Predictions of a model fitted to DFT for possibly hypothetical materials

ML-r2SCAN run on Fe₅₅Ta₂₅Ba₂₀ metallic glass (remark: a learned potential made the glass) finished: formation energy = 0.2 eV/atom
ML-HSE06 run on a-Si₀.₈₉Sc₀.₀₆Al₀.₀₅O₁.₂₇₄N₀.₄₄₈ (remark: a learned potential made the glass) finished: estimated gap with tail states = 4.5 eV
ML-r2SCAN run on Ho/GaSb(100) stack finished: interface energy = -2.6 J/m²
ML-r2SCAN+rVV10 run on Rh(001) on Si-ended CoSi(111) (FeSi structure) (remark: this method failed a lab check) finished: work of separation = 4.7 J/m²
ML-r2SCAN run on KAuSn [C2/m] finished: resistivity at 300 K = 52 μΩ cm
ML-HSE06 run on dipotassium disulfide [P-62m], F-on-S substitution (remark: further charges may be stable) finished: transition level above valence band (+1/0) = 0.6 eV
ML-r2SCAN run on Ti₄VC₅ [C2/m] finished: bulk modulus = 274 GPa
ML-r2SCAN+rVV10 run on Y₄BF₅ [C2/m] finished: formation energy = -2.9 eV/atom
ML-r2SCAN+rVV10 run on Li₃ErI₆ [C2] finished: static dielectric constant = 10
an ML model of a dielectric-dependent hybrid+SOC run on PbZrO3/K0.5Ag0.5Ta0.75Sb0.25O3 on KNb0.5Sb0.5O3(001) (remark: this method failed a lab check) finished: electron barrier from the first layer into the second = -0.3 eV
ML-r2SCAN+rVV10 with HSE06 band edges run on Sc₂O₃(110)–V(110) interface finished: electron barrier = 1.3 eV
ML-r2SCAN run on film of largely disordered RhZr on a-HfO₂, with 7 O/nm² at the interface (remark: a learned potential made the glass) finished: unrelaxed work of separation = 3.8 J/m²
ML-r2SCAN run on HfTa4Mo3 [R-3m], (10-11) surface finished: work function = 3.8 eV
an ML model of a dielectric-dependent hybrid+SOC run on Ba0.5Sr0.5HfO3/BaZrO3 on YScO3(001) (remark: this method failed a lab check) finished: hole barrier from the first layer into the second = 0.0 eV
ML-r2SCAN with HSE06 band edges run on MoP/c-BN(110) stack (remark: this method failed a lab check) finished: electron barrier = 3.1 eV
ML-r2SCANh run on Fe₃VS₄ [P-43m] finished: formation energy = -0.8 eV/atom
ML-r2SCAN with hybrid band edges run on a-Hf₀.₈Al₀.₂O₁.₉/SiGe stack (remark: a learned potential made the glass; this method failed a lab check) finished: electron barrier = 2.1 eV
ML-RPBE run on Ni₃Al₁₃(10-10) surface [R3c] finished: adsorption energy of H by RPBE = -0.2 eV
ML-r2SCAN+rVV10 with HSE06 band edges run on KTaO₃(110)–Tl(0001) interface finished: electron barrier = -0.5 eV
ML-r2SCAN run on film of crystalline Nb₃Mo on a-HfSiO₄, with 4.5 O/nm² at the interface (remark: a learned potential made the glass) finished: unrelaxed work of separation = 1.8 J/m²
ML-r2SCAN run on NiCoSe₄ [P4/mmm] finished: shear modulus = 35 GPa
ML-r2SCANh run on RbRhSe₂ [R-3m] finished: formation energy = -0.9 eV/atom
ML-r2SCAN run on aluminium, dilute limit of Zn doping finished: heat of solution from its element = 0.2 eV
an ML model of a dielectric-dependent hybrid+SOC run on SrSnO₃–Pb₀.₅Ba₀.₅HfO₃ heterointerface, pseudomorphic on K₀.₅Ag₀.₅Ta₀.₇₅Sb₀.₂₅O₃(001) (remark: this method failed a lab check) finished: hole barrier from the first layer into the second = -1.2 eV